ML estimates for possibly hypothetical materials (not simulated directly):

(0001)-oriented Al5Au3Sr2 surface in P-3m1, No. 164 | ML-DFT (r2SCAN) | E_surf: 0.97 J/m2